Machine-learning estimates, not calculations

[surrogate HSE06] bixbyite In2O3, C substituting for O and Nb on the In sublattice on neighbouring sites (remark: shallow levels aren't counted): CBM-referenced depth of ε(+6/+4) = 1.11 eV
[ML-estimated DFT-HSE06] diamond cubic Si in Fd-3m, vanadium at an interstitial site paired with a substitutional zinc impurity: binding energy for Fermi energy at mid-gap (positive if bound) = 1.96 eV